Surrogate-model predictions

Compound	Space group	System	Method	Migration barrier [eV]
4H-carborundum	-	diffusion of C-site Ta via C vacancies, q = -2	ML-HSE06 hybrid DFT	4.11
TiO2	I41/amd	Co migration by the interstitial mechanism, anatase, charge +1	surrogate r2SCAN meta-GGA	0.88
β-trisilicon tetranitride	-	diffusion of interstitial C, q = 0	surrogate r2SCAN meta-GGA	1.14
β-gallia	-	diffusion of interstitial Mn, q = +1	ML-r2SCAN meta-GGA	0.29
tetragonal zirconium oxide	-	diffusion of Zr-site Al via Zr vacancies, q = -5	ML-estimated r2SCAN meta-GGA	2.63
zinc-blende ZnS	-	diffusion of Zn-site W via Zn vacancies, q = +2	estimated r2SCAN meta-GGA	1.99
θ-aluminium oxide	-	diffusion of interstitial Ge, q = -2	ML-estimated r2SCAN meta-GGA	1.02
ZnTe	F-43m	Br migration by the interstitial mechanism, zinc-blende, charge +1	estimated r2SCAN meta-GGA	0.65
zinc-blende gallium(III) antimonide	-	diffusion of Ga-site Sn via Ga vacancies, q = 0	ML-estimated r2SCAN meta-GGA	1.68
zinc-blende aluminium arsenide	-	diffusion of interstitial S, q = +1	surrogate r2SCAN meta-GGA	1.29
diamond-cubic carbon	-	diffusion of C-site Be via C vacancies, q = -1	estimated HSE06 hybrid DFT	4.76
Y2O3	Ia-3	vanadium migration by the interstitial mechanism, bixbyite, charge 0	ML-predicted r2SCAN meta-GGA	1.59
LaAlO3	R-3c	Sn migration by the interstitial mechanism, rhombohedral, charge +2	ML-estimated HSE06 hybrid DFT	1.38
zinc-blende gallium(III) arsenide	-	diffusion of interstitial S, q = +1	ML-predicted HSE06 hybrid DFT	1.08
HfSiO4	I41/amd	Ar migration by the interstitial mechanism, zircon-type, charge 0	ML-predicted HSE06 hybrid DFT	0.18
bixbyite scandium(III) oxide	-	diffusion of interstitial Pd, q = 0	ML-predicted HSE06 hybrid DFT	1